Compound & Space group & Case & Method & Remark & Result \\
\hline
monoclinic Lu$_{2}$Mg$_{2}$Zr$_{7}$InAu$_{2}$ & No. 5 & one indium and one gold atom with their lattice sites swapped, charge: 0 & ML-r²SCAN & - & site-exchange energy for two neighboring atoms 0.0 eV \\
In0.5625Ga0.4375P/Si0.96875Ge0.03125 on Si0.5Ge0.5(110) & - & - & ML-HSE06 + SOC & this method failed a lab check & conduction band step from In$_{0.5625}$Ga$_{0.4375}$P to Si$_{0.96875}$Ge$_{0.03125}$ -0.4 eV \\